About these data: all values are estimated by a machine-learned model of the named method and are neither calculated nor measured. Some random noise has been added.

Next is Ca on Si's site next to Cu on Si's site in diamond cubic Si (Fd-3m), where ML-estimated HSE06 puts the pairing energy (neutral defects, positive if bound) at about 2.04 eV.
With ML-estimated HSE06, the total association energy (energy released when the vacancy and all dopants come together, all species neutral) for a complex of one vacancy and one N and two S on adjoining lattice sites in Si is 7.8 eV.
As for the Zr–F complex (Zr_Si–F_i) in silicon (Si), the binding energy (neutral defects, energy released on pairing) with ML-estimated HSE06 comes out at about 1.26 eV.
The E_bind (> 0 is attractive) for neutral pair from neutral constituents that ML-estimated HSE06 assigns to S on Ge's site next to interstitial Fe in zinc-blende SiGe (F-43m, an ordered alloy) is 1.93 eV.
Result for interstitial Co next to interstitial Pt in zinc-blende SiGe (F-43m, an ordered alloy), ML-estimated HSE06 level, binding energy of the complex (neutral pair from neutral constituents, positive if bound): 0.81 eV.
If ML-estimated HSE06 is used for Cr at an interstitial site attached to a cluster of one B substituted next to a vacancy in elemental silicon-I, the resulting incremental binding energy (separate cluster and interstitial minus the combined complex, all neutral) is about 4.2 eV.
Modelling copper at a substitutional site paired with tungsten at a substitutional site in Ge with ML-estimated HSE06, one finds that the pairing energy (energy cost of separating the pair) for neutral pair from neutral constituents is 0.43 eV.
[ML-estimated HSE06] The binding energy E_b (positive means attraction) for neutral defects for a fluorine dopant on a germanium site neighboring zirconium at an interstitial site (F_Ge–Zr_i) in zinc-blende Si0.5Ge0.5 (an ordered alloy) is 2.4 eV.
The binding energy (positive if they attract) (between neutral defects) for the Sc$_{Ge}$-B$_{i}$ associate in zinc-blende Si$_{0.5}$Ge$_{0.5}$ (F$\bar{4}$3m, cubic, an ordered alloy), according to ML-estimated HSE06, is about 4.0 eV.
The ML-estimated HSE06 data give the E_bind for neutral defects (energy cost of separating the pair) for a pair made of carbon at a substitutional site and interstitial tungsten in diamond-cubic Ge (Fd3̄m, No. 227) as 1.6 eV.
